A fitted model's guesses for materials that may not exist (not first-principles results):

crystal & symmetry & case & theory & result \\
\hline
Co$_{2}$Ge$_{2}$RuW$_{9}$ & R$\bar{3}$m & - & ML-r2SCAN & Debye temperature 388 K \\
GaICl$_{2}$ & P$\bar{1}$ & - & ML-r²SCAN+rVV10 & volume 33 Å³ per atom \\
Mg2Pt3O8 & Cmce & - & ML-HSE06 & birefringence 0.40 \\
LaSc$_{2}$Sb$_{2}$As & P4/nmm & - & ML-r²SCAN+rVV10 & Debye temperature 292 K \\
calcium magnesium molybdenum oxide (Ca$_{2}$MgMoO$_{6}$) & P$\bar{1}$ & - & ML-r2SCAN & lead of parallel spins over the best other order -5 meV per magnetic atom \\
La2Ag2As3 & C2/m & - & ML-HSE06 & estimated least direct gap with spin-orbit coupling 0.5 eV \\
magnesium metaniobate & Pbcn & - & ML-r2SCAN & mean longitudinal polar phonon 82 meV \\
La8Zn4Ga16Os2Au & P2/m & - & ML-r2SCAN & cohesive energy 3.9 eV/atom \\
titanium tantalum phosphide (Ti$_{3}$Ta$_{2}$P$_{6}$) & Cmmm & - & ML-r2SCAN & lowest plasma frequency 3.6 eV \\
Y$_{5}$As$_{4}$Se & Immm & - & ML-PBEsol & volume 24 Å³ per atom \\
sodium indium cobalt oxide (Na$_{3}$In$_{2}$Co$_{3}$O$_{9}$) & Cmc2$_{1}$ & - & ML-r2SCAN & largest thickness coupling k2 1.8 % \\
BaAgSe3 & I4mm & - & ML-r2SCAN & vibrational free energy (298 K) -64 meV/atom \\
calcium iridium gold arsenide (Ca$_{2}$Ir$_{3}$AuAs$_{4}$) & P$\bar{4}$m2 & - & ML-r2SCAN & unscreened plasma energy of free electrons 4.0 eV \\
intermetallic TiNi$_{15}$ & P4/mmm & - & ML-r2SCAN & transverse sound speed 3.3 km/s \\
K$_{3}$NdP$_{4}$O$_{16}$ & C2/c & - & ML-r2SCAN & vibrational free energy (1000 K) -203 meV/atom \\
intermetallic InSn$_{4}$RuRh$_{8}$ & P$\bar{1}$ & - & ML-r2SCAN & interband ε2 (1.25 eV) 41 \\
strontium chromium barium oxide (Sr$_{3}$Cr$_{2}$BaO$_{9}$) & P$\bar{3}$m1 & - & ML-r²SCAN+U & vibrational free energy (200 K) 42 meV/atom \\
La$_{8}$In$_{6}$Ni$_{4}$Ir$_{5}$Au$_{3}$ & Immm & - & ML-r2SCAN & interband ε2 (1.25 eV) 29 \\
Y4RhS3 & Cmmm & - & ML-r2SCAN & reflectance (550 nm) 34 % \\
BaSr$_{2}$NbVO$_{8}$ & R$\bar{3}$ & - & ML-r²SCAN shifted to the HSE06 gap & refractive index at 589 nm 2.2 \\
CaLa2GeO6 & R-3 & - & ML-r²SCAN+rVV10 shifted to the HSE06 gap & onset of direct absorption at 1 per μm 6.4 eV \\
Mn$_{2}$OSe(010) slab & Cm & from the bulk band edges & ML-HSE06 & electron affinity 3.5 eV \\
intermetallic MgRhZn$_{2}$ & P4/mmm & - & ML-r2SCAN & lowest plasma frequency 5.9 eV \\
intermetallic MgRuSn & Cmcm & - & ML-r2SCAN & longitudinal sound speed 5.1 km/s \\
MgTa2O6 & P21/c & - & ML-r2SCAN & highest longitudinal phonon frequency at gamma 902 cm-1 \\
In$_{2}$GeSe$_{5}$ & Cmce & calculated at 300 K & ML-r²SCAN+rVV10 & lattice thermal conductivity in 100 nm grains 0.7 W/(m K) \\
MgScNi$_{4}$WO$_{9}$ & P4$_{2}$/mnm & - & ML-r²SCAN+U & Young's modulus 206 GPa \\
Ag$_{2}$Pt(SO$_{4}$)$_{2}$(012) slab & P2$_{1}$/m & from the bulk band edges & ML-r2SCAN & electron affinity 4.4 eV \\
Ba5Zn12Co2Ag5 & Cmmm & - & ML-r2SCAN & interband ε2 (3 eV) 9 \\
intermetallic ScRhPdPt & Pmmm & - & ML-r2SCAN & transverse sound speed 2.6 km/s \\
intermetallic SrYRu$_{2}$Ga$_{2}$ & P$\bar{3}$m1 & - & ML-r2SCAN & reflectance (550 nm) 59 % \\
intermetallic CrPdRhIr & Pmm2 & - & ML-r2SCAN & interband ε2 (1.5 eV) 43 \\